Q: What does ML-r²SCAN give for Y2Zn2N3 in Cm?
A: The volume is 13.6 Å³/atom.

Task: estimate the ML-HSE06 + SOC result for In0.1875Al0.125Ga0.6875As0.75P0.25/In0.0625Al0.4375Ga0.5As0.5P0.5 on a (001) GaAs substrate.
Answer: estimated first layer's gap 1.50 eV

Task: estimate the ML-r²SCAN result for AcCrOSe2 in C2/m (evaluated at temperature T = 300 K).
Answer: median speed (heat carriers) 2.18 km/s

Q: What does ML-r²SCAN give for Zr12NiAuC8 in C2/m?
A: The formation energy with spin-orbit coupling is -0.80 eV/atom.

Task: estimate the ML-r²SCAN result for Mg10Sn2IrRh3 in Immm.
Answer: interband ε2 (2 eV) 16.2

Task: estimate the ML-r²SCAN result for Ca3Na2CrTeO6 in Cc.
Answer: elastic constant (C66) 35.4 GPa

Task: estimate the ML-r²SCAN result for Ba3Sb4 in Fdd2 (evaluated at temperature T = 300 K).
Answer: lattice thermal diffusivity 0.95 mm²/s

Q: What does ML-r²SCAN give for Pd6ZnAs5 in Cmmm?
A: The colour CIELAB (L*) is 84.6.

Task: estimate the ML-r2SCAN+rVV10 result for UBr3F in C2/m.
Answer: distance to the next valence band of its spin 0.035 eV

Q: What does ML-r2SCAN+rVV10 give for Cu2BeSnSe2S2 in Fmm2 (at 300 K)?
A: The lattice thermal diffusivity is 3.68 mm²/s.

Task: estimate the ML-r²SCAN result for Y2Pa2Fe4NiAu in P4/mmm.
Answer: elastic constant (C66) 33.8 GPa

Q: What does ML-r²SCAN give for Co6Ge2P in P-62m?
A: The absorption of a small sphere in water (400 to 700 nm) is 14.4 μm²/μm³.

Task: estimate the ML-r²SCAN result for CaCu6Sb4 in P-6.
Answer: transverse sound speed 1.66 km/s

Task: estimate the ML-r²SCAN result for YPd6Zn6 in Immm.
Answer: interband ε2 (5 eV) 5.30

Q: What does ML-r²SCAN give for CuInGeS4 in I-4 (at 300 K)?
A: The lattice thermal conductivity (c) is 7.9 W/(m K).

Q: What does ML-r²SCAN give for La2MgReO6 in P21/c?
A: The cohesive energy with spin-orbit coupling is 6.40 eV/atom.

Q: What does ML-HSE06 give for substitutional chromium on the gallium site in ordered Ga0.2In0.8P in Imm2 (remark: further charges may be stable)?
A: The transition level below conduction band (+1/0) is 1.24 eV.

Task: estimate the ML-r2SCAN + SOC result for C6H5Cl2NaO4S in P21/c.
Answer: valence spin splitting 0.00 meV

Task: estimate the ML-r²SCAN result for Na6Li3LaY2F18 in Imm2.
Answer: estimated least direct gap 7.55 eV

Q: What does ML-r2SCAN+rVV10 with HSE06 band edges give for a half-Heusler HoNiSb(110)/zinc-blende ZnTe(110) stack (remark: 4f levels left out)?
A: The conduction offset (film less substrate) is -0.70 eV.

Q: What does ML-r²SCAN give for GdIn3O6 in P-3m1?
A: The Young's modulus is 147 GPa.

Task: estimate the ML-r2SCAN+rVV10 shifted to the HSE06 gap result for Ca3Ce2TiAs6 in C2/m.
Answer: onset of direct absorption at 10 per μm 1.18 eV

Task: estimate the ML-r²SCAN result for La2Ag3Mg in Fmmm.
Answer: lowest plasma frequency 3.26 eV

Q: What does ML-r2SCAN+U give for MnPdPr2O4 in C2/m?
A: The elastic constant (C33) is 212 GPa.

Task: estimate the ML-r2SCAN+rVV10 result for a film of Ru(0001) on B-terminated ReB2(0001) (remark: this method failed a lab check).
Answer: work of adhesion (at most twice the metal's surface energy) 4.07 J/m²

Task: estimate the ML-r²SCAN result for Ta10Ge7 in P-31m.
Answer: reflectance (633 nm) 53.9 %

Task: estimate the ML-r²SCAN result for Y8Ta2AlGa3Rh in P4/mmm.
Answer: width of hyperbolic range 0.000 eV

Q: What does ML-r2SCAN+U shifted to the HSE06 gap give for Li4Co6F19 in C2?
A: The refractive index at 589 nm (along c) is 1.59.

Q: What does ML-r²SCAN give for a neutral vacant palladium site in ScPd2In in Fm-3m (palladium-rich environment)?
A: The unrelaxed formation energy is 1.33 eV.

Task: estimate the ML-r2SCAN+rVV10 result for Rh(111) on Ta-ended Ta2AlC(0001) (211 MAX structure) (remark: this method failed a lab check).
Answer: contact angle 0 degrees

Q: What does ML-r²SCAN give for PtCuGa6 in Pmm2?
A: The lowest plasma frequency is 4.68 eV.

Q: What does ML-r²SCAN give for Al3Si2Ni6Hg3Pt9 in Cmmm?
A: The states at Fermi level is 0.421 per eV per atom.